Every entry in this file is a machine-learned estimate of what the listed functional would return, not a calculated or measured result. Some random noise has been added.

If you need the pair binding energy (energy of the isolated neutral defects minus that of the neutral pair) for Hf substituting for Si adjacent to Co on a host lattice site in Si, ML-predicted HSE06 gives 1.3 eV.
The pair stabilization energy (energy saved by combining two neutral defects into a neutral complex) that ML-predicted HSE06 assigns to a defect pair in SiGe (F-43m) with one Sc atom in place of a host Si atom next to an interstitial Ta atom is 1.8 eV.
[ML-predicted HSE06] The pairwise binding energy for Cd at a site normally held by Si adjacent to one Pt atom in an interstitial position in silicon (remark: all defects neutral) is about 1.9 eV.
Modelling the In-on-Si substitution paired with Ru on a host lattice site at nearest-neighbour distance in silicon (remark: all defects neutral) with ML-predicted HSE06, one finds that the binding energy is 0.4 eV.
Q: What is the ML-predicted HSE06 incremental interstitial binding energy for the complex formed when Hf at an interstitial site joins a vacancy decorated with one Ga on adjacent substitutional sites in Ge (Fd-3m) (remark: all defects neutral)? A: 3.09 eV.
For the binding energy (neutral pair relative to its separate neutral parts, positive if bound) of In on a host lattice site directly beside an interstitial Nb atom in germanium, ML-predicted HSE06 yields 1.6 eV.
Next is one Ru atom in an interstitial position and one Au atom in place of a host Ge atom in adjacent positions in the SiGe, ordered as zinc blende (the real alloy is random) lattice, where ML-predicted HSE06 puts the pair binding strength (energy by which the neutral pair lies below its separate neutral constituents) at about 1.4 eV.
When a single S interstitial bound to the dopant-decorated vacancy SbV in Si is treated with ML-predicted HSE06, the interstitial binding energy (relative to the existing neutral cluster and a distant neutral interstitial, positive if bound) is about 4.24 eV.
The value we adopt for the ML-predicted HSE06 binding energy (cost of moving the two defects far apart, all species neutral) of the Co interstitial in the first coordination shell of an extra Au atom between lattice sites in SiGe is about 1.2 eV.
When a single Au interstitial and the Mg-on-Ge substitution in adjacent positions in the SiGe, ordered as zinc blende (the real alloy is random) lattice is treated with ML-predicted HSE06, the binding energy (cost of moving the two defects far apart, all species neutral) is 2.7 eV.
Turning to the first-neighbour pair formed by Zr substituting for Ge and interstitial Co in SiGe, ordered as zinc blende (the real alloy is random), the ML-predicted HSE06 neutral complex binding energy amounts to 1.8 eV.
What does ML-predicted HSE06 give for the sequential binding energy (energy with which the preformed neutral cluster holds one further neutral interstitial) of germanium containing the Na_i defect attached to a dopant-vacancy complex of composition Te3V? about 1.6 eV.
Density functional theory with ML-predicted HSE06 puts the trapping energy (energy released when the neutral cluster binds one more neutral interstitial) for Au at an interstitial site trapped by a complex of one vacancy and one C on adjoining lattice sites in silicon at 5.3 eV.
The ML-predicted HSE06 functional places the stepwise interstitial binding energy for germanium containing the Mo interstitial attached to a monovacancy with three B substituted in its first shell (remark: all defects neutral) at 4.44 eV.
Using ML-predicted HSE06, we find that the defect-pair binding energy for Ta on a host lattice site and interstitial Ru side by side in silicon (remark: all defects neutral) is about 1.9 eV.
